Values estimated by a neural network for real and hypothetical materials (not first-principles results).

[ML-HSE06 with spin–orbit coupling] junction between GaP0.0625As0.9375 and Al0.1875In0.8125As grown on GaAs(001) (remark: this method failed a lab check): band offset CBM(second layer) − CBM(first layer) = -0.3 eV
[ML-HSE] ordered K3TlFeBr4.5Cl1.5 (P4/mmm, tetragonal): optical permittivity ε_opt = 3.1
[ML-HSE06 with spin–orbit coupling] junction between Al0.6875In0.3125As and silicon grown on GaAs(110) (remark: this method failed a lab check): band offset VBM(first layer) − VBM(second layer) = -0.1 eV
[ML-r²SCAN] a-SiO2/a-HfO2 heterostructure with a ternary oxide interlayer of 50 cation% Ag and 50 cation% Ta (remark: a learned potential made the glass; this method failed a lab check; the HfO2 is largely crystalline): ΔVt = -0.67 V
[ML-r2SCAN+rVV10] CoPtTe4 (2L) (remark: this method failed a lab check): W_sep = 0.72 J/m^2
[ML-r2SCAN+rVV10] C15H10CsNO4 (P2_1, monoclinic): B0 = 14 GPa
[ML-r²SCAN] PdAs2 on GaAs(001): interfacial energy = 1.0 J/m^2
[ML-r2SCAN with HSE06 band edges] BaBiSbO6 (P-31c, trigonal), Pb-for-Bi substitution (remark: further charges may be stable): (0/+) charge transition level above the VBM = 1.1 eV
[an ML model of a dielectric-dependent hybrid with spin–orbit coupling] junction between SrSn0.5Zr0.5O3 and potassium tantalate grown on NdGaO3(001) (remark: this method failed a lab check): band offset CBM(second layer) − CBM(first layer) = -2.8 eV
[ML-r2SCAN+rVV10 with HSE06 band edges] δ-NbN(100) on top of gallium(III) selenide (010) (remark: this method failed a lab check): n-type barrier height = 0.9 eV
[ML-r2SCAN+U] ordered AlZn0.5Hg0.5FeO4 (P1, triclinic): E_f = -2.1 eV atom⁻¹
[ML-r2SCAN with HSE06 band edges] Nb3Pb/zinc telluride (001) stack (remark: this method failed a lab check): n-type barrier height = 1.3 eV
[ML-r2SCAN+rVV10] Zn3AsRb2 (21-30) surface (P6_3mc, hexagonal): workfunction = 2.3 eV
[ML-r2SCAN and r2SCAN+rVV10] CuBeAl2GeAs3S2 (C222, orthorhombic): optical permittivity ε_opt = 9
[ML-r²SCAN] Sr2CaSn3Se3O6 (P-1, triclinic): ion-clamped dielectric constant (r²SCAN) = 4.7
[ML-r²SCAN] ScGaSi2 (Pnma), (110) surface: workfunction = 4.2 eV